Machine-learning estimates for real and hypothetical materials (not first-principles results).

[ML-r2SCAN with hybrid band edges] amorphous Al0.7B0.3O0.6N0.6 on InAs (remark: a learned potential made the glass; this method failed a lab check): electron injection barrier = 3.52 eV
[ML-r2SCAN] Pd6BiSe [#166], (01-15) slab: surface energy γ = 0.83 J/m2